Estimated by a model fitted to DFT

SrSn2As2(0001) [R-3m] on top of BaAg5(0001) [P6/mmm] / ML-r2SCAN+rVV10 / W_sep: 1 J m-2
Si3N4(10-10) [P31c] on top of SrGa4O7(001) [C2/c] / ML-r2SCAN+rVV10 / W_sep: 2.2 J m-2
Co2FeAl(111) [Fm-3m] on top of LiH(100) [Fm-3m] / ML-r2SCAN+rVV10 (remark: this method failed a lab check: work of separation) / W_sep: 1.5 J m-2
AgMg(110) on CaMoO4(112) (scheelite structure) / ML-r2SCAN+rVV10 (remark: this method failed a lab check: a work of adhesion's change between two substrates) / W_sep: 0.8 J m-2